formula, space group, theory, remark, highest optical phonon frequency at Γ [cm^-1]
Br2 K1 Na1, P6₃mc, ML-r2SCAN meta-GGA, without LO-TO splitting, 176
N8 Nb3 Ti5, R3̄m, ML-r2SCAN meta-GGA, without LO-TO splitting, 599
Ca2 Ge7 O16, P4̄b2, ML-r2SCANh, without LO-TO splitting, 914
Al4 Ga1 In3 P8, P2/m, ML-HSE06 hybrid DFT, without LO-TO splitting, 442
A15 Ta₃Sn, -, ML-r2SCAN meta-GGA, without LO-TO splitting, 191
Mg4Zn16Ga6Se5O24, I-4m2, ML-r2SCAN meta-GGA, without LO-TO splitting, 656
Cl4 K6 O1, R3̄c, ML-r2SCAN+rVV10, without LO-TO splitting, 307
Zr2Pd2AlBi, I-42d, ML-r2SCAN meta-GGA, without LO-TO splitting, 289
Sr₂GeO₄ (strontium orthogermanate), Ama2, ML-r2SCAN meta-GGA, without LO-TO splitting, 776
F16 Gd1 Y7, C2/m, ML-r2SCAN meta-GGA, without LO-TO splitting, 425
Mg1 O6 W2, Pmn2₁, ML-r2SCAN+U, without LO-TO splitting, 869
LiTi3Te6, P-31m, ML-r2SCAN meta-GGA, without LO-TO splitting, 275
Bi2 Ca1 O6 Si1, Pnma, ML-r2SCANh, without LO-TO splitting, 971
RuPoBr6, P-31m, ML-r2SCAN+rVV10, without LO-TO splitting, 225
Ba2 Ga1 S6 U1, P2₁/c, ML-r2SCAN meta-GGA, without LO-TO splitting, 389
Mg4 O9 Ta2, P3̄c1, ML-r2SCAN meta-GGA, without LO-TO splitting, 814